Predictions of a model fitted to DFT for materials that may not exist (not calculations):

Sr24HfGe7O40 [Imm2] | ML-r2SCANh | estimated band gap: 4.27 eV